Formula  Space group  Case  Theory  Remark  Result
ordered MgSe0.55S0.45  No. 223  -  ML-DFT-r2SCAN  without LO-TO splitting  top zone-centre optical mode 380 1/cm
La4GaSiNi11Au6  No. 129  Ga/Si site exchange, charge: 0  ML-DFT-r2SCAN  -  close anti-site pair energy -0.1 eV
AgSr2N  No. 63  -  ML-DFT-r2SCAN  -  estimated bandgap 0.0 eV
NbB2 on Cd2SeTe(001)  -  -  ML-DFT-r2SCAN  -  energy per unit interface area 1.1 J m⁻²
film of orthorhombic CaAg(010) on tetragonal CuGaTe2(103)  -  -  ML-r²SCAN+rVV10 with HSE06 band edges  this method failed a lab check  Ec − EF at the interface 0.6 eV
AlCdSbTe  No. 160  -  ML-DFT-HSE06  -  high-frequency dielectric constant 9
IrNiB  No. 43  -  ML-DFT-r2SCAN  -  shear modulus G 82 GPa
SnAg2CS4  No. 82  -  ML-DFT-r2SCAN  without LO-TO splitting  top zone-centre optical mode 860 1/cm